Rough figures, taken from calculations and perturbed at random

Within approximate r2SCAN, vacancy-mediated calcium diffusion on the indium sublattice in bixbyite indium oxide (Ia$\bar{3}$) (4- charge state) (remark: The guest and the vacancy have formal charges of one sign, so they may repel, and be kept together only by the definition) is found to have a migration barrier (in all three dimensions) of 1.96 eV.
Au$_{\mathrm{i}}$ diffusion in 4H-silicon carbide (P6$_{3}$mc) (1- charge state) was studied in approximate r2SCAN, where its migration barrier (within the (0 0 1) plane) equals 1.83 eV.
Sb$_{\mathrm{i}}$ diffusion in rutile tin dioxide (P4$_{2}$/mnm) (3+ charge state) was studied in approximate r2SCAN, where its migration barrier (along [1 -1 0]) equals 1.49 eV.
Pd$_{\mathrm{i}}$ diffusion in germanium (Ge) (neutral charge state) was studied in approximate r2SCAN, where its migration barrier (in all three dimensions) equals 0.48 eV.
Cl$_{\mathrm{i}}$ diffusion in aluminum nitride (AlN) (1- charge state) was studied in approximate r2SCAN (remark: r2SCAN's barrier changed by +0.32 eV from the smaller supercell to the larger, so it may not be converged in the cell's size), where its migration barrier (within the (0 0 1) plane) equals 0.96 eV.